At the ML-r²SCAN level, the (100) surface of Pb2InNbO6 in Fm-3m shows an ionization energy of 5.76 eV.